Approximate values: calculated results with some random noise added.

Here the association energy (positive means attraction) for neutral pair from neutral constituents for the C–Si complex (C_N–Si_Al) in wurtzite AlN (P6_3mc) is given by approximate DFT-HSE06 as 4.7 eV.
The approximate DFT-HSE06 association energy (positive means attraction) for neutral pair from neutral constituents for the H–H complex (H_i–H_i) in rock-salt MgO is 3.98 eV.
For the W–vacancy complex (W_Hf–Va_O) in ordered Hf0.5Zr0.5O2 (Pc, long-range-ordered alloy) (remark: some electrons of W_Hf–v_O(-3) may be the host's own; some electrons of W_Hf(-3) may be the host's own), the approximate PBE0 association energy (positive means attraction) for W_Hf′′′ + Va_O× ⇌ (W_Hf-Va_O)′′′ is 1.66 eV.
In the case of Li on Be's site next to a vacancy of O in wurtzite BeO (P63mc) (remark: Li_Be–v_O(-3) is lower with its parts further apart), the metastable trap level Et − Ev (2−/3−) from approximate DFT-HSE06 is about 9.1 eV.
The approximate DFT-r2SCAN functional places the impurity segregation energy (interface minus bulk InP) for S_As or S_P at the In0.5Ga0.5As/InP(001) interface (0.72·10¹⁴ at./cm²) at -0.1 eV.
Property: ΔEv (Al0.1875Ga0.8125Sb relative to GaSb); system: the Ga0.8125Al0.1875Sb/GaSb heterojunction grown on AlAs0.0625Sb0.9375(001); approximate HSE06 + SOC value: -0.08 eV.
For a system consisting of the TiSi2(021) (Cmcm)/La2Zr2O7(110) interface (remark: this method failed a lab check: a barrier's change between two metals on one substrate), the approximate r2SCAN+rVV10 with HSE06 band edges p-SBH is 4.03 eV.
Our approximate DFT-HSE06 estimate of the metastable trap depth Ec − Et (0/−) for interstitial Cu in sapphire (Al2O3) (remark: the host may rearrange around Cu_i(-1)) is about 1.6 eV.
This section concerns the Sn–vacancy complex (Sn_In–Va_Ga) in InGaZnO4 (P2/m, long-range-ordered alloy) (remark: the host may rearrange around Sn_In–v_Ga(+1)), whose metastable trap level Et − Ev (+/0) in approximate DFT-HSE06 is about 1.37 eV.
The predicted ΔEv (Si0.3125Ge0.6875 relative to Si0.65625Ge0.34375) for the Ge0.6875Si0.3125/Ge0.34375Si0.65625 heterojunction grown on Si(001), using approximate HSE06 + SOC, is 0.20 eV.
The E_mig for 3D diffusion for Ti diffusing interstitially in zinc-blende GaAs (F-43m, singly positive, unpaired electrons: 3), according to approximate DFT-r2SCAN, is 1.77 eV.
Within the approximate DFT-HSE06 approximation, the metastable trap depth Ec − Et (0/−) for the As–H complex (As_Si–H_i) in alpha-quartz SiO2 takes the value 0.96 eV.
Here the impurity segregation energy (interface minus bulk In0.5Ga0.5As) for germanium incorporated on aluminum, gallium or indium sites at the interface between In0.5Al0.5As and the In0.5Ga0.5As(001) substrate (1.44·10¹⁴ at./cm²) is given by approximate DFT-HSE06 as 0.0 eV.
Turning to the O–vacancy complex (O_N–Va_N) in Si2N2O (Cmc2_1), the approximate DFT-HSE06 trap level Et − Ev (2+/0) amounts to 1.78 eV.
In approximate DFT-HSE06, the trap level Et − Ev (5+/3+) associated with the N–Zr complex (N_O–Zr_In) in c-In2O3 (remark: N_O–Zr_In(+5) may not be converged; N_O–Zr_In(+3) has rearranged away from the named sites) is about 0.5 eV.
When an Al-for-Ti substitution in tetragonal SrTiO3 (I4/mcm) (remark: sensitive to the host's soft mode; the perfect host can distort, which the reference lacks) is treated with approximate DFT-HSE06, the metastable trap depth Ec − Et (0/−) is 3.01 eV.
We consider Mg migration by the vacancy mechanism in InP (F-43m, zinc-blende, on In's site, paired with a vacancy of In, charge -4) (remark: The guest and the vacancy have formal charges of one sign, so they may repel, and be kept together only by the definition; In r2SCAN a form with the empty site further from the guest, or the host further rearranged, lies up to 0.2 eV below the lowest compact form), for which the approximate DFT-HSE06 E_mig for 3D diffusion is 1.9 eV.
Modelling H migration by the interstitial mechanism in MgO (Fm-3m, rock-salt, charge -1) with approximate DFT-r2SCAN, one finds that the E_mig for 3D diffusion is 1.28 eV.
